Estimated by a model fitted to DFT

monoclinic HfO2 (P21/c), vacancy of O next to interstitial Cu
functional: estimated hybrid DFT (HSE06)
binding energy (positive if they attract) (v_O(0) + Cu_i(0) → v_O–Cu_i(0)): 1.71 eV

low quartz (silica), Be_{Si}–Kᵢ complex
functional: surrogate hybrid DFT (HSE06)
remark: shallow levels aren't counted
transition level below conduction band (+1/0): 6.45 eV

zirconia (P4₂/nmc), diffusion of interstitial Be, tetragonal, +2 charge state
functional: surrogate DFT (r2SCAN)
migration barrier: 1.27 eV